# Surrogate-model predictions for real and hypothetical materials (not first-principles results)

With ML-r2SCAN, we obtain for a (102)-oriented Mo$_3$Mn surface (P4/mmm, #123) a γ$_{surf}$ of 2.78 J m⁻².
With ML-r²SCAN+rVV10, we obtain for 2L-WSe$_2$ (remark: this method failed a lab check) a work of adhesion (W$_{ad}$) of 0.350 J m⁻².
Calculations on a substitutional Cl impurity at the O site in BaY$_2$O$_4$ (Pnma, #62) with ML-HSE06 (remark: further charges may be stable) yield a (0/+) defect level above the top of the valence band of 4.83 eV.
Calculations on N on Ge's site in Cu2ZnGeS4 (I-42m) (in the growth that favours it most) with ML-r²SCAN with HSE06 band edges (remark: further charges may be stable) yield a formation energy with the Fermi level at midgap of 3.94 eV.
With ML-r²SCAN+rVV10, we obtain for amorphous As46Sb17Te23Se14 (remark: a learned potential made the glass) a density ρ of 5.30 g/cm3.
With ML-r2SCAN, we obtain for amorphous B59Al23Sr18 oxide (remark: a learned potential made the glass) an ε(0) of 6.49.
Calculations on MgGe2Se5 (C2221) with ML-r2SCAN yield an electron effective mass m* of 0.46 m_0.
Calculations on RbAg$_3$Ir$_4$S$_8$ (P2$_1$2$_1$2$_1$, #19) with ML-r2SCAN (remark: without LO-TO splitting) yield a maximum zone-center phonon frequency (no LO-TO splitting) of 417 1/cm.
With ML-r²SCAN+rVV10, we obtain for ErZnSi3 (Cmmm) (remark: 4f levels left out) an estimated VBM–CBM gap of 0.00 eV.
Calculations on Mn2As2O7 (C2/m) with ML-r²SCAN+U yield a B$_0$ of 116 GPa.
Calculations on a (10$\bar{1}$)-oriented MnTiVSe$_2$S$_2$ surface (Cm, #8) (from the bulk band edges) with ML-r²SCAN+rVV10 yield a VBM depth below vacuum of 5.07 eV.
Calculations on a-Hf$_{54}$Ta$_{15}$P$_{31}$ (at.%) with ML-r2SCAN (remark: a learned potential made the glass) yield a density ρ of 12.27 g/cm3.
With ML-r2SCAN, we obtain for the Zr$_3$Ga$_2$/Si (100) contact, with W segregation an interface energy per unit area of 0.12 J m⁻².
Calculations on CuInGe$_2$P$_4$ (Pmn2$_1$, #31) with ML-r²SCAN+rVV10 (remark: without LO-TO splitting) yield a maximum zone-center phonon frequency (no LO-TO splitting) of 404 1/cm.
Calculations on Ca$_3$PtAl$_8$O$_{16}$ (P3m1, #156) with ML-HSE06 yield an estimated VBM–CBM gap of 3.39 eV.
Calculations on Cs$_3$Hg$_2$Cl$_7$ (I4/mmm, #139) with ML-r²SCAN+rVV10 yield a m$_h$ of 0.95 m_0.